Machine-learning estimates for known or invented materials (not calculations):

Compound & Space group & Functional & Unscreened plasma energy of free electrons [eV] \\
\hline
Rh2ZnIn & Fm-3m & ML-r2SCAN meta-GGA & 5.68 \\
tetragonal CaCu$_2$ & I4$_1$/amd & ML-r2SCAN meta-GGA & 5.10 \\
hexagonal Re$_2$W$_{12}$P$_7$ & P-6 & ML-r2SCAN meta-GGA & 2.23 \\
ScPd2Au & P4/mmm & ML-r2SCAN meta-GGA & 2.76 \\
rhombohedral Mn$_2$CuZn$_3$ & R-3m & ML-r2SCAN meta-GGA & 4.39 \\
tetragonal ScPtGe$_3$ & I4mm & ML-r2SCAN meta-GGA & 4.22 \\
Ga2CuSi & I-4m2 & ML-r2SCAN meta-GGA & 8.01 \\
Ba3FeNi2Sn13Rh & Im-3m & ML-r2SCAN meta-GGA & 2.65 \\
tetragonal CrAgAu$_6$ & P4/mmm & ML-r2SCAN meta-GGA & 5.92 \\
orthorhombic Ba$_3$SrP$_{16}$Rh$_8$ & Pmma & ML-r2SCAN meta-GGA & 2.32 \\
Ca9Si4Ir6Au2 & P4/mmm & ML-r2SCAN meta-GGA & 2.66 \\
monoclinic Sr$_5$YIn$_6$ & Pm & ML-r2SCAN meta-GGA & 3.25 \\
rhombohedral CuAu$_6$Zn$_8$ & R-3 & ML-r2SCAN meta-GGA & 6.82 \\
orthorhombic Sc$_2$Cu$_6$SbAs$_3$ & Cmmm & ML-r2SCAN meta-GGA & 3.15 \\
tetragonal SnMo$_5$Pt$_2$ & P-4m2 & ML-r2SCAN meta-GGA & 3.33 \\
hexagonal Ba$_2$Ca$_3$Al$_3$Ge$_4$ & P-62m & ML-r2SCAN meta-GGA & 2.47 \\
tetragonal ZrSc$_2$AlN & P4/mmm & ML-r2SCAN meta-GGA & 3.85 \\
monoclinic Mg$_7$Si$_2$Co$_2$ & C2/m & ML-r2SCAN meta-GGA & 2.85 \\
hexagonal Hf$_2$ScB$_6$ & P6/mmm & ML-r2SCAN meta-GGA & 5.35 \\
tetragonal FePb$_2$Sb & P4/nmm & ML-r2SCAN+rVV10 & 4.86 \\
Ti3Ta & Pmm2 & ML-r2SCAN meta-GGA & 4.13 \\
Ca2AuZn & P21/m & ML-r2SCAN meta-GGA & 4.48 \\
tetragonal Hf$_7$Zr$_5$TiFe$_5$ & I4$_1$/acd & ML-r2SCAN meta-GGA & 2.57 \\
orthorhombic YbPtIn$_4$ & Cmcm & ML-r2SCAN meta-GGA & 4.37 \\
L12 MgAl$_3$ & - & ML-r2SCAN meta-GGA & 9.70 \\
hexagonal Mg$_3$NiMo$_2$Au$_3$ & P-62m & ML-r2SCAN meta-GGA & 3.91 \\
Sr5YZn6 & Cmmm & ML-r2SCAN meta-GGA & 3.75 \\
tetragonal NbRuRhSn & I-4m2 & ML-r2SCAN meta-GGA & 2.64 \\
tetragonal MgTa$_2$Ru$_5$P$_2$ & P4/mbm & ML-r2SCAN meta-GGA & 3.17 \\
orthorhombic Ca$_2$LaZn$_3$ & Cmmm & ML-r2SCAN meta-GGA & 3.56 \\
Mg2Zn5Pd4 & C2/m & ML-r2SCAN meta-GGA & 6.02 \\
orthorhombic TiGe & Pnma & ML-r2SCAN meta-GGA & 2.14 \\